formula & symmetry & method & remark & result \\
\hline
orthorhombic Al$_{4}$Sn$_{16}$HPd$_{4}$ & Immm & ML-r2SCAN meta-GGA & - & modulus of rigidity 18.1 GPa \\
amorphous Se$_{0.8}$Ga$_{0.2}$ & - & ML-r2SCAN+rVV10 & a learned potential made the glass & energy of formation from the elements -0.23 eV per atom \\